crystalline W3Nb on amorphous HfO2 / ML-r2SCAN meta-GGA (remark: a learned potential made the glass; this method failed a lab check) / Φm,eff: 3.87 eV
AuYBaSeS2 [Cmcm], (131) surface plane / ML-r2SCAN+rVV10 / VBM depth below vacuum: 4.51 eV
PbSe(111) grown on PrMg2(111) / ML-r2SCAN+rVV10 (remark: this method failed a lab check) / work of separation per unit area: 1.90 J m⁻²
AlGaAs (12.5% Al)/CdMgS (43.75% Cd) heterojunction, (001) orientation, at the in-plane lattice constant of AlP / ML-HSE06 with spin–orbit coupling (remark: this method failed a lab check) / conduction band offset (Cd0.4375Mg0.5625S relative to Al0.125Ga0.875As): -0.35 eV
glassy Mg0.67Hf0.33O1.33 / ML-r2SCAN meta-GGA (remark: a learned potential made the glass) / static dielectric constant ε0: 14.0
P-421m BaS3(001) on P213 RuSi(100), fit 2 / ML-r2SCAN+rVV10 (remark: this method failed a lab check) / work of separation per unit area: 1.75 J m⁻²
BaF2(110)/CaGa4O7(100) heterojunction / ML-r2SCAN+rVV10 with HSE06 band edges / valence band offset (BaF2 relative to CaGa4O7): -2.44 eV
Ni5SnP [P4/mmm], (100) surface / ML-r2SCAN meta-GGA / WF: 4.45 eV
a-W0.39Mo0.36Si0.25 / ML-r2SCAN meta-GGA (remark: a learned potential made the glass) / per-atom formation energy: 0.09 eV atom⁻¹
β-Al1.25In0.25Ga0.5O3/β-Al0.75In0.5Ga0.75O3 heterojunction, (−201) orientation, at the in-plane lattice constant of β-Al0.5In0.25Ga1.25O3 / an ML model of a dielectric-dependent hybrid with spin–orbit coupling (remark: this method failed a lab check) / conduction band offset (β-Al0.75In0.5Ga0.75O3 relative to β-Al1.25In0.25Ga0.5O3): -0.51 eV
Ag5Al3Zr2Mg2 [C2/m] / ML-r2SCAN meta-GGA / elastic shear modulus: 45.0 GPa
Ga2InN3 [P63mc], titanium on the gallium site / ML-r2SCAN with HSE06 band edges (remark: further charges may be stable) / (0/-) defect level above the top of the valence band: 2.25 eV
glassy As0.45Sb0.38Ge0.17 / ML-r2SCAN+rVV10 (remark: a learned potential made the glass) / mass density ρm: 5.56 g/cm³
Sc8HfSe6 [R-3] / ML-r2SCAN meta-GGA / resistivity ρ at 300 K: 118 μΩ·cm
yttrium [P63/mmc], dilute Cu solute / ML-r2SCAN meta-GGA / solution energy referenced to the solute's elemental chemical potential: 0.48 eV
a-Sr0.6Si0.4O1.02N0.25–4H-SiC interface / ML-r2SCAN with hybrid band edges (remark: a learned potential made the glass; this method failed a lab check) / conduction-band offset ΔEc (Sr0.6Si0.4O1.02N0.25 minus 4H-SiC): 0.67 eV